In what follows, the ML-estimated bulk modulus of B2 Hf1 Sc1 is taken as 159 GPa.